Estimated by a model fitted to DFT

monoclinic HfO2 (P21/c), As on O's site next to B on Hf's site | surrogate hybrid DFT (HSE06) | pairing energy (As$_{\mathrm{O}}^{•••}$ + B$_{\mathrm{Hf}}$′ -> (As$_{\mathrm{O}}$–B$_{\mathrm{Hf}}$)$^{••}$, energy released on pairing) 4.19 eV